Estimated by a model fitted to DFT

| formula | functional | remark | result |
|---|---|---|---|
| hexagonal MoS2 (0001) covered by tetragonal Nb3Si2 (110) | ML-r2SCAN+rVV10 | this method failed a lab check: work of separation | work of separation (WoS) 1.2 J/m2 |
| P6422 TaSi2(0001) on P4/mmm CuAu(110) | ML-r2SCAN+rVV10 | - | work of separation (WoS) 3.14 J/m2 |
| Fm-3m VH2(111) on F-43m ZnSe(111)A | ML-r2SCAN+rVV10 | this method failed a lab check: work of separation | work of separation (WoS) 0.66 J/m2 |
| tetragonal BaTiO3 (110) covered by monoclinic ZrTe3 (10-1) | ML-r2SCAN+rVV10 | this method failed a lab check: work of separation | work of separation (WoS) 0.77 J/m2 |
| hexagonal BaAg5 (11-21) covered by trigonal PtSe2 (0001) | ML-r2SCAN+rVV10 | - | work of separation (WoS) 0.94 J/m2 |
| P4/mmm CoPt(100) on Pnma Ca3AsN(100) | ML-r2SCAN+rVV10 | this method failed a lab check: work of separation | work of separation (WoS) 2.44 J/m2 |
| W (100) [Im-3m] covered by hexagonal NiSb (10-10) | ML-r2SCAN+rVV10 | - | work of separation (WoS) 3.21 J/m2 |
| YTaO4 (010)–Ce (111) interface | ML-r2SCAN+rVV10 | this method failed a lab check: a work of adhesion's change between two substrates | interfacial cleavage energy 1.33 J/m2 |
| cubic ScRh3 (110) covered by orthorhombic Pd3Te2 (010) | ML-r2SCAN+rVV10 | - | work of separation (WoS) 3.22 J/m2 |
| cubic TmAu (100) covered by tetragonal Ta4N5 (100) | ML-r2SCAN+rVV10 | - | work of separation (WoS) 3.29 J/m2 |
| Fm-3m PtIn2(110) on P6/mmm HfB2(10-11) | ML-r2SCAN+rVV10 | - | work of separation (WoS) 2.43 J/m2 |
| tetragonal WSi2 (001) covered by hexagonal SrAg5 (10-10) | ML-r2SCAN+rVV10 | - | work of separation (WoS) 2.11 J/m2 |
| Zn(0001) on ZrO2(111) (baddeleyite structure) | ML-r2SCAN+rVV10 | this method failed a lab check: a work of adhesion's change between two substrates | interfacial cleavage energy 0.75 J/m2 |
| cubic Nb (111) covered by cubic Pd3Sn (110) | ML-r2SCAN+rVV10 | - | work of separation (WoS) 4.4 J/m2 |
| cubic BeSe (100) covered by tetragonal Nb5Si3 (110) | ML-r2SCAN+rVV10 | this method failed a lab check: work of separation | work of separation (WoS) 2.01 J/m2 |
| cubic Na2Se (111) covered by cubic ZrRu (100) | ML-r2SCAN+rVV10 | this method failed a lab check: work of separation | work of separation (WoS) 1.02 J/m2 |
| trigonal MgAl2C2 (0001) covered by tetragonal TiAl (101) | ML-r2SCAN+rVV10 | this method failed a lab check: work of separation | work of separation (WoS) 2.12 J/m2 |
| cubic BaZrO3 (110) covered by cubic MgAl2O4 (110) | ML-r2SCAN+rVV10 | - | work of separation (WoS) 2.8 J/m2 |
| cubic ThGe (100) covered by tetragonal Nb4N5 (001) | ML-r2SCAN+rVV10 | - | work of separation (WoS) 1.55 J/m2 |
| Pm-3n V3Si(111) on P63/mmc Nb2AlC(0001) | ML-r2SCAN+rVV10 | - | work of separation (WoS) 4.38 J/m2 |
| Ce(001) on ZrC(110) (rock salt structure) | ML-r2SCAN+rVV10 | this method has passed no lab check, and failed one on pairs that react | interfacial cleavage energy 3.7 J/m2 |
| tetragonal AgInTe2 (110) covered by cubic CoGa (110) | ML-r2SCAN+rVV10 | this method failed a lab check: work of separation | work of separation (WoS) 1.12 J/m2 |
| cubic Ir (111) covered by cubic K (100) | ML-r2SCAN+rVV10 | - | work of separation (WoS) 1.72 J/m2 |
| rhombohedral Y2C (0001) covered by cubic PmPo (100) | ML-r2SCAN+rVV10 | - | work of separation (WoS) 1.65 J/m2 |